| Crystal | Functional | Remark | Estimated Eg (without band tails) [eV] |
|---|---|---|---|
| a-Ga5S35Sb13Se47 | ML-hybrid DFT (HSE06) | a learned potential made the glass | 1.78 |